Estimated by a model fitted to DFT

Compound  Method  Remark  Work of separation [J/m^2]
Fm-3m Co2FeAl(111) on C2/c SrAl4O7(100)  estimated r2SCAN+rVV10  this method failed a lab check: work of separation  0.74
Fm-3m Au(100) on F-43m BeSe(100)  estimated r2SCAN+rVV10  this method failed a lab check: work of separation  1.08
face-centered cubic Pb(100)/tetragonal Ta2Si(101)  estimated r2SCAN+rVV10  -  1.99
Pm-3m HfRu(110) on P-62m Pd2Si(0001)  estimated r2SCAN+rVV10  -  3.76
Fd-3m HfMo2(100) on Pnma Ca2Si(001)  estimated r2SCAN+rVV10  this method failed a lab check: work of separation  2.21
hexagonal PtSn(10-10)/cubic RbBr(110)  estimated r2SCAN+rVV10  this method failed a lab check: work of separation  0.45
Ca(111) on top of Si-terminated La2SiO5(010)  estimated r2SCAN+rVV10  this method failed a lab check: a work of adhesion's change between two substrates  1.01
Pm-3m ScAl3(110) on Pnma CaZrO3(001)  estimated r2SCAN+rVV10  this method failed a lab check: work of separation  1.89
orthorhombic Fe3Al2Si4(010)/tetragonal Pt2Si(101)  estimated r2SCAN+rVV10  -  3.02
tetragonal MoSi2(001)/orthorhombic GeF2(011)  estimated r2SCAN+rVV10  this method failed a lab check: work of separation  0.97
orthorhombic Ru2Si(001)/orthorhombic Ru4Si3(001)  estimated r2SCAN+rVV10  -  5.5
I4/mmm VNi3(001) on Fm-3m MgO(100)  estimated r2SCAN+rVV10  this method failed a lab check: work of separation  1.07
monoclinic TaSb2(001)/cubic CdS(110)  estimated r2SCAN+rVV10  this method failed a lab check: work of separation  1.68
orthorhombic GeSe(100)/hexagonal CdSe(11-20)  estimated r2SCAN+rVV10  -  0.28
I4/mcm Fe2B(101) on P21/c HfO2(10-1)  estimated r2SCAN+rVV10  this method failed a lab check: work of separation  1.84
Pu2C3-type Y2C3(100)/cubic ZnTe(100)  estimated r2SCAN+rVV10  this method failed a lab check: work of separation  1.59
I4/mcm Mo5Si3(110) on Pnma Co2Si(100)  estimated r2SCAN+rVV10  -  5.02
Pmmn Cu3Sn(021) on P42/mnm RuO2(101)  estimated r2SCAN+rVV10  -  1.45
orthorhombic Pd2B(010)/TiO2(101) [P42/mnm]  estimated r2SCAN+rVV10  this method failed a lab check: work of separation  1.23
F-43m NiMnSb(110) on P63/mmc Ru(0001)  estimated r2SCAN+rVV10  -  3.64
cubic GaN(100)/enargite-type Cu3PSe4(010)  estimated r2SCAN+rVV10  -  1.79
fcc Cu(100)/rhombohedral CaSnF6(01-12)  estimated r2SCAN+rVV10  this method failed a lab check: work of separation  0.56
hexagonal Al5C3N(0001)/hexagonal AcCl3(10-10)  estimated r2SCAN+rVV10  -  0.22
Nb(110) on top of ZrO2-terminated BaZrO3(001)  estimated r2SCAN+rVV10  this method failed a lab check: a work of adhesion's change between two substrates  1.75
cubic PbS(111)/orthorhombic K2SO4(001)  estimated r2SCAN+rVV10  -  0.42
bcc Cs(100)/cubic TiC(100)  estimated r2SCAN+rVV10  -  0.51
cubic SrMg(110)/hexagonal ZnS(10-10)  estimated r2SCAN+rVV10  this method failed a lab check: work of separation  1.23
tetragonal CuMnAs(001)/orthorhombic ScGe2(001)  estimated r2SCAN+rVV10  -  2.72
rhombohedral Sb(0001)/trigonal CaZn2As2(10-11)  estimated r2SCAN+rVV10  this method failed a lab check: work of separation  0.45
orthorhombic ScGe2(010)/monoclinic HfSe3(001)  estimated r2SCAN+rVV10  this method failed a lab check: work of separation  1.64
monoclinic BaBiO3(10-1)/cubic BeSe(110)  estimated r2SCAN+rVV10  -  1.47
trigonal SrMg2As2(0001)/corundum-type Mg4Nb2O9(0001)  estimated r2SCAN+rVV10  -  1.12